Approximate values: calculated results with some random noise added.

The short answer is that the approximate DFT-r2SCAN upper bound on the migration barrier (within the (0 1 0) plane) for P hopping between interstitial positions in polar orthorhombic HfO2 (q = +5) is about 2.0 eV.
The approximate DFT-r2SCAN prediction for the upper bound on the migration barrier (in all three dimensions) of Zn migration by the vacancy mechanism in TaN (P-6m2, WC-type, on Ta's site, paired with a vacancy of Ta) is 4.64 eV.
The approximate HSE06+SOC functional places the shift of the electron barrier for the indium dopant replacing germanium at site 4 of atomic plane 3 (coordinated by 2 Ge and 2 Si) at the interface between Si0.5Ge0.5 and amorphous Ti0.50(Si,Ge)0.50, sample 9 at about 0.53 eV.
The approximate DFT-r2SCAN transition level above valence band (+2/0) for a complex of a vacant O site and a Si-on-Hf antisite in zircon-type HfSiO4 is about 2.7 eV.
The approximate r²SCAN+rVV10 with HSE06 band edges functional places the hole barrier from the lower sheet into the upper for the 2D heterostructure HfSSe/tungsten disulfide (remark: this method failed a lab check: barrier for holes) at about 0.5 eV.
For a complex of a N interstitial defect and substitutional Ti on the Hf site in monoclinic HfO2 (P2_1/c, monoclinic) (remark: Ti_Hf–N_i can rearrange into a lower defect), we find the approximate DFT-HSE06 transition level above valence band (+2/+1) to be about 1.49 eV.
This section concerns monolayer tungsten diselenide contacted by tin(101), whose unrelaxed work of separation in approximate r²SCAN+rVV10 is about 0.11 J/m².
The approximate r²SCAN+rVV10 with HSE06 band edges result for the conduction offset (film less substrate) of magnesium oxide (100) on copper gallium oxide (01-12) is about 1.9 eV.
